Properties predicted by machine learning (not calculations)

ML-r2SCAN+U run on orthorhombic LaMnF6 [Pmmn, #59] finished: effective mass of electrons = 6 m0